Approximate values from a learned model for real and hypothetical materials

Compound  Functional  Remark  Work of separation W_sep [J/m^2]
monoclinic In2Si2O7 (010) on a cubic ZnS (110) substrate  ML-r²SCAN+rVV10  this method failed a lab check  1.11
cubic Ra (100) on a cubic ZrW2 (100) substrate, lattice match 2  ML-r²SCAN+rVV10  this method failed a lab check  1.87
hexagonal Si3N4 (11-20) on an orthorhombic NbB (001) substrate  ML-r²SCAN+rVV10  this method failed a lab check  3.62
cubic LaPd3 (111) on an orthorhombic Ca2Al2O5 (010) substrate  ML-r²SCAN+rVV10  this method failed a lab check  1.60